Machine-learning estimates for known or invented materials (not calculations):

Task: estimate the ML-DFT (r2SCAN) result for a neutral vacancy on the C sublattice in YNb₄C₄ (space group C2/m) (at the C-rich extreme).
Answer: defect formation energy 1.77 eV